Rough figures, taken from calculations and perturbed at random.

Note that the approximate r²SCAN+rVV10 with HSE06 band edges ΔE_v (bottom layer relative to the top layer) for CF/PbI2 bilayer (remark: this method failed a lab check: barrier for holes) is 2.28 eV.
Approximate r²SCAN (VASP, unrelaxed, k points: 2) ΔE_seg (bulk reference) for P for Si in plane 5 (site 1, with 4 Si as neighbours) at a contact of amorphous Ti0.33Si0.67 on Si, sample 1: -0.38 eV.
Next is Ni (110) [Fm-3m] on a MoTe2 (0001) [P63/mmc] substrate (remark: this method failed a lab check: a barrier's change between two metals on one substrate), where approximate r²SCAN+rVV10 with HSE06 band edges puts the φ_Bn at 0.31 eV.
Using approximate HSE06 hybrid DFT, we find that the metastable (3+/2+) thermodynamic transition level above the valence band edge for tin substituting for gallium next to fluorine substituting for nitrogen (Sn_Ga–F_N) in wurtzite GaN (P63mc, hexagonal) is 0.38 eV.
System: Al on Hf's site next to Ca on Hf's site in monoclinic HfO2 (P21/c) (remark: the host may rearrange around Al_Hf–Ca_Hf(0); the host may rearrange around Ca_Hf(0)); functional: approximate HSE06 hybrid DFT; binding energy E_b for neutral pair from neutral constituents (energy cost of separating the pair): about 1.06 eV.
According to approximate HSE06 hybrid DFT, the interfacial segregation energy (Si bulk reference) for C_Ge or C_Si at the interface between Si and the Si0.75Ge0.25(001) substrate (1.66×10¹⁴ per cm²) (remark: the alloy is an ordered stand-in) equals -0.01 eV.
The table lists the approximate r2SCAN meta-GGA upper-bound migration barrier for 3D percolation for interstitial gallium diffusion in LiO3Ta (R3c, rhombohedral, rhombohedral, +3 charge state) as about 3.0 eV.
The approximate r2SCAN meta-GGA functional places the E(d = 4.42 Å) − E(nearest pair) for q = -2 (lowest found) for yttrium substituting for hafnium next to nitrogen substituting for oxygen (Y_Hf–N_O) in ferroelectric orthorhombic HfO2 at about -0.30 eV.
If approximate r2SCAN meta-GGA is used for interstitial iron diffusion in InP (F-43m, cubic, zinc-blende, +1 charge state, unpaired electrons: 3) (remark: The search reached its limit of time before it had tried every likely hop, so a lower path is likelier than usual), the resulting energy barrier for three-dimensional migration is about 0.6 eV.
Here the ΔE_seg (bulk reference) for a substitutional selenium dopant at the a-Ti0.50(Si,Ge)0.50-on-Si0.5Ge0.5 contact (wide sample 1, atomic layer 1, Si site 1, neighbouring atoms: 2 Ge and 2 Si) is given by approximate HSE06 + spin-orbit coupling as about -2.14 eV.
When Bi dissolved in Rh at 450 K is treated with approximate r2SCAN meta-GGA, the segregation energy at the most favourable site is -1.18 eV.
The approximate PBE0 functional places the binding energy E_b for (Cl_O-La_Zr)′ from Cl_O× + La_Zr′ (energy cost of separating the pair) for Cl on O's site next to La on Zr's site in monoclinic ZrO2 (P21/c) at 0.6 eV.
Entry for vacancy-assisted diffusion of substitutional aluminum on silicon sites in Si (Fd-3m, cubic, diamond-cubic, neutral, unpaired electrons: 1): approximate HSE06 hybrid DFT energy barrier for three-dimensional migration = 1.29 eV.
With the approximate r2SCAN meta-GGA functional, the per-defect segregation energy for a Σ27(552) molybdenum grain boundary with sulfur occupying interstice 1 works out to -2.9 eV.
Based on approximate r2SCAN meta-GGA, the E(d = 4.81 Å) − E(nearest pair) for q = -2 (lowest found) for phosphorus substituting for selenium next to niobium substituting for tungsten (P_Se–Nb_W) in 2H-Se2W (P63/mmc, hexagonal) is estimated at -0.56 eV.
For a system consisting of Ba0.5Sr0.5TiO3/K0.5Ag0.5NbO3 on SrTiO3(001) (remark: this method failed a lab check: barrier for electrons), the approximate dielectric-dependent hybrid + spin-orbit coupling ΔE_c (second layer relative to the first layer) is about -0.60 eV.
